Estimates from a network trained on simulations for possibly hypothetical materials

* junction between NaNb0.5Sb0.5O3 and KTa0.5Nb0.5O3, strained to PbHfO3 (001): an ML model of a dielectric-dependent hybrid + SOC (remark: this method failed a lab check) valence band discontinuity ΔE_v (positive if higher in NaNb0.5Sb0.5O3) -0.26 eV
* junction between β-(Lu0.625Sc0.375)2O3 and β-Al1.5In0.25Ga0.25O3, strained to β-Ga2O3 (010): an ML model of a dielectric-dependent hybrid + SOC (remark: this method failed a lab check) valence band discontinuity ΔE_v (positive if higher in β-Lu1.25Sc0.75O3) 0.83 eV
* KNbO3/AgTa0.5Nb0.5O3 on CaZrO3(001): an ML model of a dielectric-dependent hybrid + SOC (remark: this method failed a lab check) valence band discontinuity ΔE_v (positive if higher in KNbO3) -0.52 eV
* junction between BiSc0.5In0.5O3 and AgTaO3, strained to KTaO3 (001): an ML model of a dielectric-dependent hybrid + SOC (remark: this method failed a lab check) valence band discontinuity ΔE_v (positive if higher in BiSc0.5In0.5O3) 0.23 eV
* junction between LaScO3 and BaTiO3, strained to PbTiO3 (001): an ML model of a dielectric-dependent hybrid + SOC (remark: this method failed a lab check) valence band discontinuity ΔE_v (positive if higher in LaScO3) -0.19 eV
* β-In0.25Ga1.75O3/β-Al1.5In0.5O3 on β-Al0.25In0.25Ga1.5O3(010): an ML model of a dielectric-dependent hybrid + SOC (remark: this method failed a lab check) valence band discontinuity ΔE_v (positive if higher in β-In0.25Ga1.75O3) 0.20 eV
* junction between NaSbO3 and Sr0.5Pb0.5ZrO3, strained to AgNbO3 (001): an ML model of a dielectric-dependent hybrid + SOC (remark: this method failed a lab check) valence band discontinuity ΔE_v (positive if higher in NaSbO3) -1.73 eV
* junction between SrHfO3 and Ba0.5Pb0.5Hf0.75Ti0.25O3, strained to CaSnO3 (001): an ML model of a dielectric-dependent hybrid + SOC (remark: this method failed a lab check) valence band discontinuity ΔE_v (positive if higher in SrHfO3) -1.06 eV
* junction between NaTa0.75Sb0.25O3 and PbTiO3, strained to LSAT (001): an ML model of a dielectric-dependent hybrid + SOC (remark: this method failed a lab check) valence band discontinuity ΔE_v (positive if higher in NaTa0.75Sb0.25O3) -1.85 eV
* junction between PbZr0.25Ge0.75O3 and LaSc0.25Y0.75O3, strained to LaInO3 (001): an ML model of a dielectric-dependent hybrid + SOC (remark: this method failed a lab check) valence band discontinuity ΔE_v (positive if higher in PbZr0.25Ge0.75O3) 0.72 eV
* junction between La0.5Bi0.5Ga0.5Y0.5O3 and LaGaO3, strained to NdScO3 (001): an ML model of a dielectric-dependent hybrid + SOC (remark: this method failed a lab check) valence band discontinuity ΔE_v (positive if higher in La0.5Bi0.5Ga0.5Y0.5O3) 0.73 eV
* junction between KNbO3 and PbZr0.25Ge0.75O3, strained to Sr0.5Pb0.5SnO3 (001): an ML model of a dielectric-dependent hybrid + SOC (remark: this method failed a lab check) valence band discontinuity ΔE_v (positive if higher in KNbO3) -0.52 eV
* junction between BiGaO3 and CaTi0.75Ge0.25O3, strained to Sr0.5Ca0.5TiO3 (001): an ML model of a dielectric-dependent hybrid + SOC (remark: this method failed a lab check) valence band discontinuity ΔE_v (positive if higher in BiGaO3) 1.09 eV
* LaLuO3/Ba0.5Sr0.5HfO3 on PrScO3(001): an ML model of a dielectric-dependent hybrid + SOC (remark: this method failed a lab check) valence band discontinuity ΔE_v (positive if higher in LaLuO3) 0.90 eV
* junction between BaZrO3 and PbHfO3, strained to NdScO3 (001): an ML model of a dielectric-dependent hybrid + SOC (remark: this method failed a lab check) valence band discontinuity ΔE_v (positive if higher in BaZrO3) -1.15 eV
* junction between K0.5Ag0.5NbO3 and SrSn0.25Ti0.75O3, strained to PbTiO3 (001): an ML model of a dielectric-dependent hybrid + SOC (remark: this method failed a lab check) valence band discontinuity ΔE_v (positive if higher in K0.5Ag0.5NbO3) 0.46 eV